Neural-network predictions for real and hypothetical materials:

Task: estimate the ML-DFT-PBEsol result for the (11-22) surface of Sc3SiAg9Te5Se12 (space group No. 187).
Answer: WF 5.09 eV

Task: estimate the ML-DFT-PBEsol result for the (101) surface of FeCoGe4 (space group No. 140).
Answer: WF 4.58 eV